Here, Li3AlCl6 has an ML-estimated volume per atom of 18.89 Å³.
InZrV (ML-estimated average atomic volume: 19.01 Å³/atom)
The ML-estimated volume per atom of tetragonal Eu2Cd (#139) is close to 37.4 Å^3.
Actually the ML-estimated volume per atom of PCrHSeO7 is 11.92 Å³.